Machine-learning estimates, not calculations

1. zinc-blende InP, Al_In substitution paired with a Cl interstitial: surrogate HSE06 binding energy (positive if they attract) (between neutral defects) 0.3 eV
2. TiSi2, Be_Si with a neighbouring V_Si, C54: ML-predicted r2SCAN migration barrier 0.87 eV